According to ML-r²SCAN, Pd2Rh2In (space group P-3m1) has a states at Fermi level of 0.95 per eV per atom.
According to ML-r²SCAN, La5Pt6Zn11 (space group Cmmm) has a states at Fermi level of 0.468 per eV per atom.
According to ML-r²SCAN, Sr2Ni3O2 (space group Cmce) has a states at Fermi level of 0.274 per eV per atom.
At the ML-r²SCAN level, Al5Ag2Tl5 (space group R-3m) shows a states at Fermi level of 0.367 per eV per atom.